Ba₂SrSi₆O₁₂N₂ [P3̄] | ML-HSE06 | predicted band-gap energy 6.32 eV
Cd₄ZnS₅ [C222₁] | ML-DD-r2SCANH with spin-orbit coupling | predicted band-gap energy 2.72 eV
RbK₃Na₂I₆ [C2/m] | ML-G0W0 with spin-orbit coupling | predicted band-gap energy 6.00 eV
MgInAlSiO₆ [P2₁] | ML-DD-RSH-CAM with spin-orbit coupling | predicted band-gap energy 6.74 eV
KAg2AsCl6 [R3] | ML-HSE06 | predicted band-gap energy 3.87 eV
KNaTlPBr6 [Pmmn] | ML-HSE06 | predicted band-gap energy 2.64 eV
AgBa2GaF8 [C2/m] | ML-HSE06 | predicted band-gap energy 4.89 eV
Re3As7 [Im-3m] | ML-HSE06 | predicted band-gap energy 0.00 eV